Values estimated by a neural network for possibly hypothetical materials (not calculations):

| formula | method | remark | formation energy [eV/atom] |
|---|---|---|---|
| melt-quenched amorphous As12Se34Te54 | ML-r2SCAN+rVV10 | a learned potential made the glass | 0.09 |
| melt-quenched amorphous 63SnO2–21.2Ta2O5–15.8TiO2 (mol%) | ML-r2SCAN+rVV10 | a learned potential made the glass | -2.42 |
| melt-quenched amorphous Si0.75Zr0.25O0.396N1.07 | ML-r2SCAN+rVV10 | a learned potential made the glass | -1.69 |
| amorphous Sb30Ge17Se53 | ML-r2SCAN+rVV10 | a learned potential made the glass | -0.13 |
| melt-quenched amorphous Si76Co20Ti4 | ML-r2SCAN | a learned potential made the glass | 0.03 |
| melt-quenched amorphous Ge17Hf9Te74 | ML-r2SCAN+rVV10 | a learned potential made the glass | -0.06 |
| melt-quenched amorphous 56.1TiO2–17Bi2O3–26.9ZrO2 (mol%) | ML-r2SCAN+rVV10 | a learned potential made the glass | -2.91 |
| melt-quenched amorphous 62.6In2O3–24.4SnO2–13GeO2 (mol%) | ML-r2SCAN+rVV10 | a learned potential made the glass | -1.77 |
| a-As2In84Sn14 | ML-r2SCAN+rVV10 | a learned potential made the glass | 0.01 |
| melt-quenched amorphous 30.7La2O3–32.7HfO2–27.5ZrO2–9.2SiO2 (mol%) | ML-r2SCAN+rVV10 | a learned potential made the glass | -3.70 |
| amorphous Al73Zr27 oxynitride with 81% N | ML-r2SCAN+rVV10 | a learned potential made the glass | -1.77 |
| melt-quenched amorphous 69.9TiO2–22.6ZrO2–4.3B2O3–3.2La2O3 (mol%) | ML-r2SCAN+rVV10 | a learned potential made the glass | -3.36 |
| melt-quenched amorphous Sb38Ge4Ti58 | ML-r2SCAN+rVV10 | a learned potential made the glass | -0.33 |
| melt-quenched amorphous Zr52B34N14 | ML-r2SCAN | a learned potential made the glass | -0.73 |
| amorphous Si50Al33Ca17 oxynitride with 76% N | ML-r2SCAN+rVV10 | a learned potential made the glass | -1.69 |
| melt-quenched amorphous 60.8SnO2–26.6Al2O3–12.7GeO2 (mol%) | ML-r2SCAN+rVV10 | a learned potential made the glass | -2.28 |
| melt-quenched amorphous 54.8Ta2O5–26.1HfO2–10.4Lu2O3–8.7La2O3 (mol%) | ML-r2SCAN+rVV10 | a learned potential made the glass | -3.30 |
| melt-quenched amorphous C71H18Si11 (density 2.137 g/cm³) | ML-r2SCAN+rVV10 | a learned potential made the glass | 0.38 |
| melt-quenched amorphous Zr0.89B0.11O0.932N0.675 | ML-r2SCAN+rVV10 | a learned potential made the glass | -2.68 |
| amorphous Ga36In30Si25Zn9 oxide | ML-r2SCAN+rVV10 | a learned potential made the glass | -2.17 |
| amorphous Fe42In39Y19 oxide | ML-r2SCAN+rVV10 | a learned potential made the glass | -2.31 |
| melt-quenched amorphous TaO0.814N1.124 | ML-r2SCAN+rVV10 | a learned potential made the glass | -2.00 |
| melt-quenched amorphous P16As3Se81 | ML-r2SCAN+rVV10 | a learned potential made the glass | 0.05 |
| melt-quenched amorphous Ge44H43Mo13 (density 2.216 g/cm³) | ML-r2SCAN+rVV10 | a learned potential made the glass | 0.18 |
| melt-quenched amorphous In16Al25Se59 | ML-r2SCAN+rVV10 | a learned potential made the glass | -0.81 |
| melt-quenched amorphous 34SiO2–26GeO2–20WO3–20SnO2 (mol%) | ML-r2SCAN+rVV10 | a learned potential made the glass | -2.20 |
| amorphous Zr61Hf39 oxynitride with 40% N | ML-r2SCAN+rVV10 | a learned potential made the glass | -2.85 |
| melt-quenched amorphous 41Ga2O3–37Al2O3–22K2O (mol%) | ML-r2SCAN+rVV10 | a learned potential made the glass | -2.52 |
| melt-quenched amorphous 66ZrO2–28SiO2–6ZnO (mol%) | ML-r2SCAN+rVV10 | a learned potential made the glass | -3.36 |
| amorphous As67W33 oxide | ML-r2SCAN+rVV10 | a learned potential made the glass | -1.75 |
| melt-quenched amorphous In15Se85 | ML-r2SCAN+rVV10 | a learned potential made the glass | -0.13 |
| melt-quenched amorphous W43B42Ta15 | ML-r2SCAN | a learned potential made the glass | -0.07 |